A fitted model's guesses for possibly hypothetical materials (not calculations):

- Sc3In/CdZnTe2 (001) Schottky junction: ML-r2SCAN interfacial energy γ -0.77 J/m^2
- Y/ZnO (000-1) Schottky junction: ML-r2SCAN interfacial energy γ -7.10 J/m^2
- Nb3Pb/CdTe (001) Schottky junction: ML-r2SCAN interfacial energy γ 0.59 J/m^2
- Cu3Se2/AlGaN2 (000-1) Schottky junction: ML-r2SCAN interfacial energy γ 1.67 J/m^2
- HfRh3/α-Ga2O3 (0001) Schottky junction: ML-r2SCAN interfacial energy γ 0.21 J/m^2
- Ti2Pd/α-Ga2O3 (0001) Schottky junction: ML-r2SCAN interfacial energy γ -3.56 J/m^2
- Sn4As3/Ge (001) Schottky junction: ML-r2SCAN interfacial energy γ 0.53 J/m^2
- NiSb/c-BN (001) Schottky junction: ML-r2SCAN interfacial energy γ 4.90 J/m^2
- Mo/AlSb (110) Schottky junction: ML-r2SCAN interfacial energy γ 1.18 J/m^2
- Ti2N/GaN (10-10) Schottky junction: ML-r2SCAN interfacial energy γ 0.06 J/m^2
- Nb3Ga/Si (001) Schottky junction, with segregated Zn: ML-r2SCAN interfacial energy γ 0.49 J/m^2
- ErAs/diamond (111) Schottky junction: ML-r2SCAN interfacial energy γ 3.67 J/m^2
- Y5Sn3 on ZnSe(001): ML-r2SCAN interfacial energy γ -1.35 J/m^2
- Ru/InGaP2 (001) Schottky junction: ML-r2SCAN interfacial energy γ 0.60 J/m^2
- Zr/diamond (110) Schottky junction: ML-r2SCAN interfacial energy γ 2.31 J/m^2
- Zr5Te4/ZnO (10-10) Schottky junction: ML-r2SCAN interfacial energy γ -2.35 J/m^2